Estimated by a model fitted to DFT

{"compound": "o-HfO2", "space_group": "Pca2_1, #29", "system": "(O_i + In_Hf) complex", "method": "ML-HSE06", "binding energy (positive if they attract) (between neutral defects) [eV]": 0.65}
{"compound": "4H-SiC", "space_group": "P63mc", "system": "As on C's site next to Ge on Si's site", "method": "ML-estimated HSE06", "binding energy (positive if they attract) (Fermi level at mid-gap) [eV]": -0.09}